# Output of a DFT surrogate (not first-principles results)

With ML-r2SCAN meta-GGA, we obtain for Ba2YAlO5 (P21) an ion-clamped dielectric constant (r²SCAN) of 3.6.
Calculations on substitutional Zr on the Nb site in YNbO4 (I4_1/a) (in the growth limit that most favours this defect) with ML-r2SCAN with HSE06 band edges (remark: further charges may be stable) yield a defect formation energy at mid-gap of -0.4 eV.
Calculations on TiC(100) on top of Y2O3(110) with ML-r2SCAN+rVV10 (remark: this method failed a lab check) yield a work of separation W_sep of 1.1 J m⁻².
Calculations on RbCd12Ga3Bi4As6Se14 (P-1) with ML-r2SCAN meta-GGA yield an ion-clamped dielectric constant (r²SCAN) of 9.